Surrogate-model predictions

{"formula": "trigonal PtS₂(0001)/orthorhombic GdGaO₃(110) stack", "xc": "surrogate r²SCAN+rVV10", "separation work [J/m2]": 0.58}
{"formula": "tetragonal ZrH₂(101)/cubic Nb₃Ge(110) stack", "xc": "surrogate r²SCAN+rVV10", "separation work [J/m2]": 2.8}
{"formula": "hexagonal WN(0001)/trigonal Ti₃O(101̄0) stack", "xc": "surrogate r²SCAN+rVV10", "separation work [J/m2]": 5.22}
{"formula": "cubic CuBr(110)/cubic CdF₂(110) stack", "xc": "surrogate r²SCAN+rVV10", "separation work [J/m2]": 0.59}
{"formula": "P4/mmm TiAlN2(001) [rock salt (100)] on Pm-3m VTc(100)", "xc": "surrogate r²SCAN+rVV10", "separation work [J/m2]": 5.89}
{"formula": "cubic Ir₂P(111)/cubic FeCo(110) stack", "xc": "surrogate r²SCAN+rVV10", "separation work [J/m2]": 3.7}
{"formula": "hexagonal BaAg₅(0001)/orthorhombic Cu₃Al(001) stack", "xc": "surrogate r²SCAN+rVV10", "separation work [J/m2]": 2.21}
{"formula": "cubic SrMg(100)/tetragonal RbN₃(001) stack", "xc": "surrogate r²SCAN+rVV10", "remark": "this method failed a lab check: work of separation", "separation work [J/m2]": 0.67}
{"formula": "Pnma Ir2Si(001) on R-3m RbYS2(0001)", "xc": "surrogate r²SCAN+rVV10", "remark": "this method failed a lab check: work of separation", "separation work [J/m2]": 0.4}
{"formula": "hexagonal Ti(0001)/rhombohedral CaPtF₆(011̄2) stack", "xc": "surrogate r²SCAN+rVV10", "remark": "this method failed a lab check: work of separation", "separation work [J/m2]": 6.72}
{"formula": "tetragonal MgH₂(101)/trigonal CaCd₂P₂(101̄1) stack", "xc": "surrogate r²SCAN+rVV10", "separation work [J/m2]": 0.57}
{"formula": "cubic LuIr₂(111)/tetragonal TiGa₃(001) stack", "xc": "surrogate r²SCAN+rVV10", "separation work [J/m2]": 4.22}
{"formula": "Pm-3m NdZn(110) on P4/mmm CuAu(110)", "xc": "surrogate r²SCAN+rVV10", "separation work [J/m2]": 2.76}
{"formula": "tetragonal Ta₂Se(001)/cubic TlCl(100) stack", "xc": "surrogate r²SCAN+rVV10", "remark": "this method failed a lab check: work of separation", "separation work [J/m2]": 0.25}
{"formula": "orthorhombic GeS(001)/orthorhombic InPO₄(011) stack", "xc": "surrogate r²SCAN+rVV10", "separation work [J/m2]": 0.61}
{"formula": "cubic YB₁₂(100)/cubic YbHg(110) stack", "xc": "surrogate r²SCAN+rVV10", "separation work [J/m2]": 3}
{"formula": "cubic HfRu(110)/hexagonal ZrTe(101̄0) stack", "xc": "surrogate r²SCAN+rVV10", "separation work [J/m2]": 1.83}
{"formula": "cubic Nb(110)/hexagonal Ni₃N(112̄1) stack", "xc": "surrogate r²SCAN+rVV10", "separation work [J/m2]": 4.93}
{"formula": "monoclinic GdTaO₄(010)/tetragonal TlInSe₂(100) stack", "xc": "surrogate r²SCAN+rVV10", "separation work [J/m2]": 0.44}
{"formula": "Im-3m Ta(110) on P-3m1 CaMg2Sb2(0001)", "xc": "surrogate r²SCAN+rVV10", "remark": "this method failed a lab check: work of separation", "separation work [J/m2]": 1.62}
{"formula": "Im-3m Na(111) on Pnnm Ti2Se(010)", "xc": "surrogate r²SCAN+rVV10", "separation work [J/m2]": 1}
{"formula": "P63/mcm Hf5Ge3(10-10) on Pnma YF3(010)", "xc": "surrogate r²SCAN+rVV10", "remark": "this method failed a lab check: work of separation", "separation work [J/m2]": 1.23}
{"formula": "monoclinic CuAl(001)/cubic Na(100) stack", "xc": "surrogate r²SCAN+rVV10", "separation work [J/m2]": 1.44}
{"formula": "tetragonal V₈N(100)/cubic TiRu(110) stack", "xc": "surrogate r²SCAN+rVV10", "separation work [J/m2]": 5.91}
{"formula": "monoclinic NbTe₂(201̄)/cubic ScAl₃(111) stack", "xc": "surrogate r²SCAN+rVV10", "separation work [J/m2]": 0.95}
{"formula": "tetragonal Cr₅B₃(112)/orthorhombic Cu₂CdGeS₄(010) stack", "xc": "surrogate r²SCAN+rVV10", "remark": "this method failed a lab check: work of separation", "separation work [J/m2]": 2.75}
{"formula": "trigonal AgScSe₂(101̄0)/trigonal CdAs₂O₆(101̄1) stack", "xc": "surrogate r²SCAN+rVV10", "separation work [J/m2]": 1.21}
{"formula": "cubic Au(111)/hexagonal WB₂(0001) stack", "xc": "surrogate r²SCAN+rVV10", "separation work [J/m2]": 4.53}
{"formula": "rhombohedral Sb₂Te₃(0001)/tetragonal ZnF₂(110) stack", "xc": "surrogate r²SCAN+rVV10", "separation work [J/m2]": 0.28}
{"formula": "I-42d MgSiAs2(101) on I-42m Cu2ZnSiTe4(001)", "xc": "surrogate r²SCAN+rVV10", "separation work [J/m2]": 0.69}
{"formula": "Pnnm Pd2B(101) on P31c Si3N4(10-10)", "xc": "surrogate r²SCAN+rVV10", "remark": "this method failed a lab check: work of separation", "separation work [J/m2]": 2.15}
{"formula": "hexagonal Ru₇B₃(112̄0)/cubic V₃Si(110) stack", "xc": "surrogate r²SCAN+rVV10", "separation work [J/m2]": 6.33}